Learned estimates of DFT results for materials that may not exist:

C2H6AlI3Te (Pbcm)
functional: ML-HSE06
estimated band gap: 3.9 eV

Ba2Te3O8 (C2/c)
functional: ML-HSE06
estimated band gap: 4.8 eV

ordered ZnTe0.25Se0.75 (Pmm2)
functional: ML-G0W0 with spin-orbit coupling
estimated band gap: 2.1 eV

BaSc2F8 (I-42m)
functional: ML-HSE06
estimated band gap: 8.7 eV

Al4TeSeS4 (P-1)
functional: ML-HSE06
estimated band gap: 3.2 eV

Cs3Ca2At2Br5 (I4/mmm)
functional: ML-HSE06
estimated band gap: 4.6 eV

Ag6NiBr12 (R-3)
functional: ML-HSE06
estimated band gap: 0.0 eV

CaCe4S7 (P312)
functional: ML-HSE06
estimated band gap: 2.5 eV

Te48S7 (C2)
functional: ML-HSE06
estimated band gap: 0.7 eV

KBi2Cl7 (P-1)
functional: ML-HSE06
estimated band gap: 4.4 eV

Pb2InBr5 (P21/c)
functional: ML-HSE06
estimated band gap: 3.1 eV

ordered In0.5Al0.5Cl2 (Amm2)
functional: ML-HSE06
estimated band gap: 4.7 eV

ZnMgMoO4 (C2/m)
functional: ML-HSE06
estimated band gap: 1.7 eV

CsRb2Ag3P2 (R-3m)
functional: ML-HSE06
estimated band gap: 1.9 eV

Gd3Cu3Ba4 (I-43d)
functional: ML-HSE06
estimated band gap: 0.0 eV

VGaB3As2O10 (Cc)
functional: ML-DD-r²SCANH with spin-orbit coupling
estimated band gap: 4.2 eV

Cs4K2BiAs (P-6m2)
functional: ML-HSE06
estimated band gap: 0.5 eV

ZrSiNi3WO11 (Cc)
functional: ML-HSE06
estimated band gap: 1.8 eV

Rb2BaSc2Si2H10 (P3)
functional: ML-HSE06
estimated band gap: 1.5 eV

Na3SrLiSc2Cl12 (P-31c)
functional: ML-HSE06
estimated band gap: 5.5 eV

DySc5SiOs3Pb (P-62m)
functional: ML-HSE06
remark: 4f levels left out
estimated band gap: 0.0 eV

Zr8O15H2 (Pmm2)
functional: ML-DD-r²SCANH with spin-orbit coupling
estimated band gap: 3.9 eV

Co2Ni2RhSe8 (P2/c)
functional: ML-HSE06
estimated band gap: 0.0 eV

Ca2AgSbO6 (P21/m)
functional: ML-HSE06
estimated band gap: 1.7 eV